compound  method  remark  separation work [J/m^2]
In$_{5}$Ti$_{2}$S$_{4}$ homobilayer  ML-r2SCAN+rVV10  this method failed a lab check  0.381
AgInP$_{2}$Se$_{6}$ homobilayer  ML-r2SCAN+rVV10  this method failed a lab check  0.266
ThOsTe$_{4}$ homobilayer  ML-r2SCAN+rVV10  this method failed a lab check  0.340
TaC$_{4}$O$_{4}$F(H$_{2}$O)$_{2}$ homobilayer  ML-r2SCAN+rVV10  this method failed a lab check  0.377
LaPSe$_{3}$ homobilayer  ML-r2SCAN+rVV10  this method failed a lab check  0.275
Nb$_{2}$AgSe$_{4}$ homobilayer  ML-r2SCAN+rVV10  this method failed a lab check  0.413
CuC$_{3}$NH$_{4}$I homobilayer  ML-r2SCAN+rVV10  this method failed a lab check  0.224
Ca(OH)$_{2}$ homobilayer  ML-r2SCAN+rVV10  this method failed a lab check  0.461
bilayer TaNiS3  ML-r2SCAN+rVV10  this method failed a lab check  0.342
AlTe$_{3}$ homobilayer  ML-r2SCAN+rVV10  this method failed a lab check  0.293
LuOBr homobilayer  ML-r2SCAN+rVV10  this method failed a lab check  0.272
SrHI homobilayer  ML-r2SCAN+rVV10  this method failed a lab check  0.251
ScAgAs$_{2}$Se$_{6}$ homobilayer  ML-r2SCAN+rVV10  this method failed a lab check  0.278
Bi$_{3}$Te$_{4}$ homobilayer  ML-r2SCAN+rVV10  this method failed a lab check  0.332
CrI$_{2}$ homobilayer  ML-r2SCAN+rVV10  this method failed a lab check  0.208
CuInP$_{2}$Se$_{6}$ homobilayer  ML-r2SCAN+rVV10  this method failed a lab check  0.277